{"formula": "2L-Fe2S3", "xc": "ML-r2SCAN+rVV10", "remark": "this method failed a lab check", "work of adhesion (Wad) [J m-2]": 0.362}
{"formula": "bilayer GaOI", "xc": "ML-r2SCAN+rVV10", "remark": "this method failed a lab check", "work of adhesion (Wad) [J m-2]": 0.232}
{"formula": "2L-LaBr2", "xc": "ML-r2SCAN+rVV10", "remark": "this method failed a lab check", "work of adhesion (Wad) [J m-2]": 0.201}
{"formula": "bilayer PdAsS", "xc": "ML-r2SCAN+rVV10", "remark": "this method failed a lab check", "work of adhesion (Wad) [J m-2]": 0.458}
{"formula": "2L-Co(OH)2", "xc": "ML-r2SCAN+rVV10", "remark": "this method failed a lab check", "work of adhesion (Wad) [J m-2]": 0.621}
{"formula": "2L-PAg2Se4", "xc": "ML-r2SCAN+rVV10", "remark": "this method failed a lab check", "work of adhesion (Wad) [J m-2]": 0.311}
{"formula": "2L-AlTe", "xc": "ML-r2SCAN+rVV10", "remark": "this method failed a lab check", "work of adhesion (Wad) [J m-2]": 0.215}
{"formula": "2L-VOBr2", "xc": "ML-r2SCAN+rVV10", "remark": "this method failed a lab check", "work of adhesion (Wad) [J m-2]": 0.235}